{"compound": "Na5Ta3Mo2O15", "space_group": "R3c", "system": "temp. 300 K", "method": "ML-r²SCAN", "k_L (no isotope scattering) [W m⁻¹ K⁻¹]": 3}
{"compound": "Th4Si3GeP4N12O8", "space_group": "P-1", "system": "temp. 300 K", "method": "ML-r²SCAN", "k_L (no isotope scattering) [W m⁻¹ K⁻¹]": 5}
{"compound": "Rb2SeS2", "space_group": "Cmc21", "system": "at 300 K", "method": "ML-r2SCAN+rVV10", "k_L (no isotope scattering) [W m⁻¹ K⁻¹]": 0.9}
{"compound": "MgMn3Co3Te4O21", "space_group": "Cm", "system": "temp. 300 K", "method": "ML-r2SCAN+U", "k_L (no isotope scattering) [W m⁻¹ K⁻¹]": 7}